# Surrogate-model predictions for real and hypothetical materials (not calculations)

Mn3Al (Pm-3m), (110) surface | ML-r²SCAN | WF 4.07 eV
Hf$_2$N$_2$S (P-3m1), (10-10) surface, from the bulk band edges | ML-r²SCAN | ionisation energy 5.84 eV
Ir$_2$CeB (P-42m) | ML-r²SCAN | predicted electronic band gap 0.00 eV
InBeHf$_2$N (R3m) | ML-r²SCAN | room-temperature resistivity 19.2 μΩ cm
Y3GaS6 (Cmc21), Ti on Y's site | ML-r2SCAN with HSE06 band edges (remark: further charges may be stable) | (+/0) charge transition level above the VBM 1.61 eV
BaGeO3 (Cmcm), (130) surface | an ML model of the study of adsorption in HSE06+D4 (starting from r2SCAN's structures) | HSE06-D4 adsorption energy of OH 1.57 eV
NbNaS$_2$ (P-6m2) | ML-r²SCAN | low-frequency dielectric constant 12.3
GeS$_2$ (P4$_2$/nmc), chlorine dopant on a sulfur site | ML-r2SCAN+rVV10 with HSE06 band edges (remark: further charges may be stable) | (+/0) charge transition level above the VBM 1.35 eV